A fitted model's guesses for possibly hypothetical materials (not simulated directly).

Crystal & Symmetry & System & Method & Result \\
\hline
Cs39TlNi7Bi3As14 & P3m1 & - & ML-r²SCAN+rVV10 & predicted band gap 0.00 eV \\
Sr5Nb4O15 & P-3c1 & - & ML-r2SCAN & mean electron mass 1.90 m_e \\
Bi2Te3 monolayer in contact with Ru(0001) & - & - & ML-r²SCAN+rVV10 & unrelaxed work of separation 1.90 J/m² \\
HoPdGa & P-62m & (11-21) facet & ML-RPBE & adsorption energy of N by RPBE -0.60 eV \\